Machine-learning estimates, not calculations

1. zinc blende AsGa, Cl_As–Si_As center: estimated HSE06 pairing energy for Cl_As[2+] + Si_As[-] → (Cl_As–Si_As)[+] (positive if bound) 0.58 eV
2. monoclinic ZrO2 (P21/c), In on Zr's site next to Re on Zr's site: surrogate HSE06 pairing energy for Fermi level at the conduction band minimum (positive if bound) -0.26 eV
3. wurtzite GaN, V_N–Be_i center: estimated HSE06 pairing energy for V_N[+] + Be_i[2+] → (V_N–Be_i)[3+] (positive if bound) -0.49 eV
4. theta-Al2O3 (#12), H_i–Na_i center: ML-predicted HSE06 pairing energy for H_i[+] + Na_i[+] → (H_i–Na_i)[2+] (positive if bound) -0.39 eV
5. monoclinic HfO2, Ta_Hf–Ti_Hf center: surrogate HSE06 pairing energy for neutral pair from neutral constituents (positive if bound) 1.16 eV
6. h-BN (#194), Si_B–C_i center: ML-predicted HSE06 pairing energy for Si_B[+] + C_i[+] → (Si_B–C_i)[2+] (positive if bound) -0.76 eV
7. diamond cubic Si (Fd-3m), interstitial Co next to interstitial F: ML-estimated HSE06 pairing energy for Co_i[+] + F_i[+] → (Co_i–F_i)[2+] (positive if bound) -0.14 eV
8. wurtzite AlN (P63mc), Mg on Al's site next to interstitial N: estimated HSE06 pairing energy for neutral pair from neutral constituents (positive if bound) 2.57 eV
9. sinoite (N2OSi2), S_O–V_N center: surrogate HSE06 pairing energy for neutral pair from neutral constituents (positive if bound) 0.72 eV
10. alpha-OSn (#129), P_Sn–V_O center: surrogate HSE06 pairing energy for Fermi level at the conduction band minimum (positive if bound) 0.42 eV
11. 4H-SiC (P63mc), Be on Si's site next to interstitial Cr: ML-predicted HSE06 pairing energy for Fermi level at the conduction band minimum (positive if bound) 1.31 eV
12. β-Ga2O3 (#12), C_Ga–Zn_Ga center: ML-HSE06 pairing energy for C_Ga[+] + Zn_Ga[-] → (C_Ga–Zn_Ga)[0] (positive if bound) 0.74 eV
13. HfSiO4 (I41/amd), Y on Hf's site next to interstitial Cl: ML-predicted HSE06 pairing energy for Y_Hf[-] + Cl_i[+] → (Y_Hf–Cl_i)[0] (positive if bound) 0.74 eV
14. zinc blende SZn (#216), N_S–Na_Zn center: estimated HSE06 pairing energy for Fermi level in the middle of the gap (positive if bound) -0.24 eV
15. zinc blende Si0.5Ge0.5, B_Si–Se_Ge center, ordered alloy phase: estimated HSE06 pairing energy for Fermi level in the middle of the gap (positive if bound) 0.81 eV
16. rhombohedral AlLaO3, C_La–V_O center: ML-predicted HSE06 pairing energy for neutral pair from neutral constituents (positive if bound) 1.93 eV
17. 2H-Se2W, Si_W–Ta_W center: ML-HSE06 pairing energy for Si_W[-] + Ta_W[-] → (Si_W–Ta_W)[2-] (positive if bound) -0.42 eV
18. wurtzite OZn, N_O–Ni_Zn center: surrogate HSE06 pairing energy for Fermi level in the middle of the gap (positive if bound) 0.37 eV
19. cubic MgO (#225), Li_Mg–Ni_i center: ML-estimated HSE06 pairing energy for Li_Mg[-] + Ni_i[+] → (Li_Mg–Ni_i)[0] (positive if bound) 0.91 eV
20. InGaZnO4 (P2/m), Ta on Zn's site next to a vacancy of Zn, an ordered alloy: surrogate HSE06 pairing energy for Ta_Zn[3+] + V_Zn[-] → (Ta_Zn–V_Zn)[2+] (positive if bound) 1.86 eV
21. zinc-blende InP (F-43m), As on In's site next to C on In's site: ML-HSE06 pairing energy for Fermi level at the valence band maximum (positive if bound) -0.08 eV
22. alpha-quartz GeO2 (P3121), Be on Ge's site next to Ti on Ge's site: ML-predicted HSE06 pairing energy for Be_Ge[-] + Ti_Ge[0] → (Be_Ge–Ti_Ge)[-] (positive if bound) 0.37 eV
23. cubic AsB (#216), C_As–Nb_B center: ML-estimated HSE06 pairing energy for C_As[-] + Nb_B[+] → (C_As–Nb_B)[0] (positive if bound) 1.24 eV
24. diamond-cubic Ge (#227), B_Ge–Cl_Ge center: ML-estimated HSE06 pairing energy for B_Ge[-] + Cl_Ge[2+] → (B_Ge–Cl_Ge)[+] (positive if bound) 0.58 eV
25. monoclinic ordered Hf0.5Zr0.5O2 (#7), F_O–F_i center, ordered alloy phase: ML-estimated HSE06 pairing energy for F_O[+] + F_i[+] → (F_O–F_i)[2+] (positive if bound) 0.05 eV
26. cassiterite (O2Sn), S_O–V_O center: ML-estimated HSE06 pairing energy for S_O[0] + V_O[0] → (S_O–V_O)[0] (positive if bound) 0.32 eV
27. A-type La2O3, S_O–Si_La center: ML-predicted HSE06 pairing energy for S_O[6+] + Si_La[+] → (S_O–Si_La)[7+] (positive if bound) 1.19 eV
28. rutile O2Ti (#136), Ge_Ti–V_O center: ML-estimated HSE06 pairing energy for neutral pair from neutral constituents (positive if bound) -0.15 eV
29. tungstenite (S2W) (#194), Ga_W–Ga_W center: ML-HSE06 pairing energy for Ga_W[2-] + Ga_W[2-] → (Ga_W–Ga_W)[4-] (positive if bound) -1.47 eV
30. CaF2 (Fm-3m), O on F's site next to W on Ca's site: ML-HSE06 pairing energy for Fermi level at the conduction band minimum (positive if bound) -0.52 eV
31. α-quartz O2Si, H_i–Li_i center: estimated HSE06 pairing energy for neutral pair from neutral constituents (positive if bound) 4.66 eV
32. β-Si3N4 (P63/m), P on Si's site next to Zr on Si's site: ML-predicted HSE06 pairing energy for P_Si[+] + Zr_Si[0] → (P_Si–Zr_Si)[+] (positive if bound) 0.28 eV